Estimates, from a fitted model

# ML-estimated E_g [eV]; ML-estimated highest phonon frequency [THz]; ML-estimated compression modulus [GPa]
FeSeO4: 2.39, 28.1, 55
Cd<sub>0.7</sub>Sr<sub>0.3</sub>Cr<sub>2</sub>O<sub>4</sub>: 2.55, 20.6, 192
Li<sub>2</sub>AlBSe<sub>4</sub> (space group P2<sub>1</sub>/c): 3.43, 19.4, 42.2
Ga<sub>32</sub>Er<sub>6</sub>S<sub>21</sub>: 1.38, 9.18, 64
NaZn2Sb2HO8: 3.52, 40.1, 117
AlN0.92O0.08 (space group P63mc): 5.85, 24.1, 205
Ba<sub>0.5</sub>Bi<sub>0.85</sub>Sb<sub>0.15</sub>O<sub>3</sub>: 2.56, 18.6, 70
Cd0.6Se0.4Ga2: 0.81, 6.24, 51
LaBiTe2O: 0.48, 10.8, 47.5
Li<sub>2</sub>In<sub>2</sub>SiO<sub>6</sub>: 4.64, 27.0, 107
ordered MgI<sub>1.2</sub>Br<sub>0.8</sub>: 5.26, 8.58, 19.5
Mg2Ge0.62Si0.38: 0.73, 8.36, 54
Sm<sub>6</sub>Ni(SnO<sub>7</sub>)<sub>2</sub>: 3.68, 21.2, 157
BaCd<sub>3</sub>Ti<sub>4</sub>O<sub>12</sub>: 3.22, 23.3, 164
Pd0.98Cu0.02NiO2: 1.40, 19.1, 182
GaAs<sub>0.97</sub>N<sub>0.03</sub>: 1.25, 10.5, 75